Calculated results with some random noise added

[approximate HSE06] β-Ga2O3 (space group C2/m), Zn on Ga's site next to interstitial Li: transition level above valence band (+1/0) = 0.92 eV
[approximate HSE06] wurtzite AlN (space group P63mc), Hf on Al's site next to Hf on Al's site: transition level above valence band (+2/+1) = 4.09 eV